Estimates from a network trained on simulations

Within ML-r2SCAN meta-GGA, ordered Cd0.75Mg0.25S [P-43m, cubic] is found to have a mean electron mass of 0.208 electron masses.
Within ML-r2SCAN+rVV10, a Pt(111) coating on C-terminated W2C(110) (remark: this method failed a lab check) is found to have a work of separation of 3.67 J/m².
Within ML-r2SCAN meta-GGA, the (100) surface of Te2HfPtSi2 [Cmc21] is found to have a surface energy of 0.13 J/m².
Within ML-HSE06 hybrid DFT, BiCa2HfO6 [R3, rhombohedral] is found to have an electronic permittivity of 4.57.
Within ML-r2SCAN+rVV10, P42/mnm MnO2(110) on P63/mmc RhTe(10-10) (remark: this method failed a lab check) is found to have a work of separation of 0.87 J/m².
Within ML-r2SCAN meta-GGA, CuMoO4 [P2/c] is found to have an energy of formation of -1.59 eV per atom.
the (100) CrMgSc2 surface [Fm-3m, cubic] was studied in ML-r2SCAN meta-GGA, where its work function equals 3.25 eV.
The (0001) surface of YTa7O19 [P-6c2] was studied in ML-r2SCAN meta-GGA, where its surface energy equals 1.33 J/m².
Within ML-RPBE, the (111) surface of Fe3Mg5 [Cmmm] is found to have an adsorption energy of O by RPBE of -1.72 eV.
the GaN–a-Y0.8B0.2O1.5 interface was studied in ML-r2SCAN with hybrid band edges (remark: a learned potential made the glass; this method failed a lab check), where its electron barrier equals 1.87 eV.
An isolated Sb solute atom in Pb [R-3m, rhombohedral] was studied in ML-r2SCAN+rVV10, where its heat of solution from its element equals 0.06 eV.
Within ML-r2SCAN meta-GGA, Cd solute in hcp Co at 900 K is found to have a free energy of segregation to grain boundaries of -0.58 eV.